Wherever a method is named below, the value is a machine-learned estimate of what it would give, not a calculation or measurement. Some random noise has been added.

Estimated r2SCAN | an interstitial C atom at the Ge(001) face beneath a layer of SrSi (remark: an idealized interface) | segregation energy | about -2.3 eV
With estimated r2SCAN, the segregation energy (dopant energy at the best interface site minus that inside the semiconductor) for the Fe interstitial at the Pb/Si(111) interface (remark: an idealized interface) is about -0.7 eV.
System: an extra N atom between lattice sites where amorphous Ti0.8Zr0.2O2 meets Ge(001) (remark: an idealized interface; a learned potential made the glass); functional: estimated r2SCAN; interface segregation energy (lowest-energy interface site minus semiconductor bulk site): -2.09 eV.
The estimated r2SCAN segregation energy (negative when the best interface site is more stable than a site inside the semiconductor) for Se at a site normally held by Si at the amorphous Hf0.9Si0.1O1.45N0.36/SiGe(001) interface (remark: an idealized interface; a learned potential made the glass) is about -1.13 eV.
Within the estimated r2SCAN approximation, the dopant segregation energy (best interface site relative to the semiconductor interior, negative if the interface is preferred) for Au at an interstitial site sitting between the amorphous AlLaO3 film and the Ge(001) surface (remark: an idealized interface; a learned potential made the glass) takes the value -1.7 eV.
The table lists the estimated r2SCAN interface segregation energy (referenced to the dopant inside the semiconductor, negative if the best interface site attracts it) for the Ge_Si substitutional defect at the interface of Si(001) with an overlayer of V2C (remark: an idealized interface) as 0.06 eV.
For a system consisting of the N_Ge substitutional defect located at the Ge(001)/ScSi (CrB type) boundary (remark: an idealized interface), the estimated r2SCAN segregation energy (dopant energy at the best interface site minus that inside the semiconductor) is -3.9 eV.
What does estimated r2SCAN give for the segregation energy (dopant energy at the best interface site minus that inside the semiconductor) of an extra H atom between lattice sites in the interfacial region of amorphous Zr0.9Y0.1O1.95/Si(001) (remark: an idealized interface; a learned potential made the glass)? about -0.9 eV.
The estimated r2SCAN value of the interfacial segregation energy (energy at the preferred interface site, taking the semiconductor interior as zero) for a single Te atom replacing Si at the TaGe2/Si(110) interface (remark: an idealized interface) is -2.1 eV.
The entry for a single S interstitial located at the Si(110)/CaSi boundary (remark: an idealized interface) records the estimated r2SCAN segregation energy (dopant energy at the best interface site minus that inside the semiconductor) as -2.67 eV.
Modelling interstitial Hf sitting between the ScNi2Ga film and the Si(111) surface (remark: an idealized interface) with estimated r2SCAN, one finds that the segregation energy is -2.4 eV.
